| Formula | Symmetry | Method | Vibrational free energy F_vib at T = 298 K [meV per atom] |
|---|---|---|---|
| Sr2ZnRhO6 | P2_1/c | ML-r2SCAN | 20 |
| Co2GaN3 | Imm2 | ML-r2SCAN | 46 |
| CoNbO3 | R-3 | ML-r²SCAN+U | 37 |
| Zn3Sb4O6F6 | R3 | ML-r²SCAN+U | 12 |
| Sr3Ga2P4 | C2/c | ML-r2SCAN | -18 |
| LaGa2Bi | Fm-3m | ML-r2SCAN | -72 |
| Ti2H10As2Br2O4 | C2/c | ML-r²SCAN+rVV10 | 136 |
| C2H10As2N2S4 | C2/c | ML-r²SCAN+rVV10 | 165 |
| Al4SiO8 | P-1 | ML-r2SCAN | 84 |
| KErCdTe3 | I4 | ML-r²SCAN+rVV10 | -67 |
| Sr2BiGeSe5 | Cmc2_1 | ML-r²SCAN+rVV10 | -52 |
| KCsSe | P4/nmm | ML-r²SCAN+rVV10 | -78 |
| Sr3TeSe2 | P-3m1 | ML-r²SCAN+rVV10 | -50 |
| YN2Al2 | I4/mmm | ML-r2SCAN | 47 |
| Li3Fe3MoF13 | Pna2_1 | ML-r²SCAN+U | 21 |
| Cd2OS | I-42d | ML-r2SCAN | -15 |
| FeVSbO6 | P4_2nm | ML-r²SCAN+U | 54 |
| orthorhombic Eu2TiO5 | - | ML-r²SCAN+rVV10 | 31 |
| Ti6Mn4HN2 | P-6m2 | ML-r2SCAN | 31 |
| KNbO(P2O7) | P21/c | ML-r2SCAN | 61 |
| In3Sn7Br11N2 | R3m | ML-r²SCAN+rVV10 | -62 |
| YbCu4Ge8 | I4/mmm | ML-r2SCAN | -40 |
| Dy2Zr2O7 | Fd-3m | ML-r2SCAN | 26 |
| TiPSe | Pmc2_1 | ML-r2SCAN | 8 |